Surrogate-model predictions

[ML-estimated r²SCAN+rVV10] film of tetragonal CoPt(101) on cubic VH2(111): W_sep = 3.08 J/m²
[ML-estimated r²SCAN+rVV10] film of tetragonal XeIF7(001) on tetragonal SmSF(001): W_sep = 0.35 J/m²
[ML-estimated r²SCAN+rVV10] film of tetragonal AlInAs2(100) [zincblende (110)] on trigonal La2O2Se(01-11): W_sep = 0.91 J/m²
[ML-estimated r²SCAN+rVV10] film of cubic LaS(100) on cubic NbN(100): W_sep = 1.18 J/m²
[ML-estimated r²SCAN+rVV10] Pm-3m LaMg(100) on Fm-3m Cu(110): W_sep = 2.55 J/m²
[ML-estimated r²SCAN+rVV10] film of cubic Li2AgSb(100) on cubic CaO(100): W_sep = 0.88 J/m²
[ML-estimated r²SCAN+rVV10] film of orthorhombic ZrSi2(010) on tetragonal SrZnF4(001) (remark: this method failed a lab check: work of separation): W_sep = 1.39 J/m²
[ML-estimated r²SCAN+rVV10] film of cubic FeNi3(111) on trigonal SrZn2As2(0001) (remark: this method failed a lab check: work of separation): W_sep = 2.15 J/m²
[ML-estimated r²SCAN+rVV10] Ti-ended Ti5Si3(10−11) (Mn5Si3 type)/V(110) interface (remark: this method has passed no lab check, and failed one on pairs that react): W_sep = 4.17 J/m²
[ML-estimated r²SCAN+rVV10] film of W(110) [Im-3m] on hexagonal CuScO2(10-10) (remark: this method failed a lab check: work of separation): W_sep = 1.77 J/m²
[ML-estimated r²SCAN+rVV10] film of tetragonal In(001) on cubic Rb2O(110) (remark: this method failed a lab check: work of separation): W_sep = 1.05 J/m²
[ML-estimated r²SCAN+rVV10] film of cubic Ca(111) on rhombohedral RbLaSe2(0001) (remark: this method failed a lab check: work of separation): W_sep = 0.14 J/m²